- 1L-MoSi₂N₄/Tl(101̄0) interface: ML-r²SCAN+rVV10 with HSE06 band edges (remark: this method failed a lab check) φBn 0.08 eV
- orthorhombic AZTS (Ag₂ZnSnS₄) [C222₁, #20], neutral S vacancy, under sulfur-rich conditions: ML-r²SCAN+rVV10 defect formation energy 1.64 eV
- rhombohedral Bi₄S₁₅ [R3̄c, #167]: ML-HSE06 estimated energy gap 1.83 eV
- BaSrAlTaO6 [P63/mmc], (10-10) surface: an ML model of the study of adsorption in HSE06+D4 (starting from r²SCAN's structures) H₂O adsorption energy (HSE06+D4) -1.16 eV
- TiFe in contact with 4H-SiC(0001̄): ML-r²SCAN with HSE06 band edges (remark: this method failed a lab check) φBn 1.50 eV
- monoclinic NbTiMn₂Y₃CaO₁₂ [P2₁, #4]: ML-r²SCAN+U K0 160 GPa
- Pt₃Sn(111) on TiAl-ended Ti₃AlN(111) (antiperovskite type): ML-r²SCAN+rVV10 (remark: this method failed a lab check) work of separation 4.80 J/m^2
- orthorhombic SnYLaTe₇ [Amm2, #38]: ML-r2SCAN estimated energy gap 0.00 eV
- orthorhombic lithium orthothioborate (Li₃BS₃) [Pnma, #62], substitutional Si on the B site: ML-DD-RSH-CAM (remark: further charges may be stable) ε(+/0) − Ev 2.78 eV
- Li2MgHfO4 [P-4m2], interstitial Mg: ML-HSE06 (remark: further charges may be stable) ε(+/0) − Ev 5.38 eV
- Pnma Sb₂S₃(100) covered by P6̄m2 WC(101̄0): ML-r²SCAN+rVV10 with HSE06 band edges (remark: this method failed a lab check) φBn 0.88 eV
- tetragonal Au₃Ag₂ [P4/m, #83]: ML-r2SCAN ωp 7.81 eV